Approximate values from a learned model for materials that may not exist:

Calculations on orthorhombic AgSn12MoRh intermetallic (space group Amm2, No. 38) with ML-r²SCAN yield an ε″ (interband, 1.5 eV) of 45.7. Calculations on orthorhombic Hf2Mn3Al8Ni3Bi3Ir3 (space group Cmcm, No. 63) with ML-r²SCAN yield an ε″ (interband, 1.5 eV) of 26.0. With ML-r²SCAN, we obtain for monoclinic Ca3ZnGa3 intermetallic (space group C2/m, No. 12) an ε″ (interband, 1.5 eV) of 21.5. Calculations on orthorhombic Ba2Pd2Ga intermetallic (space group Fdd2, No. 43) with ML-r²SCAN yield an ε″ (interband, 1.5 eV) of 20.9.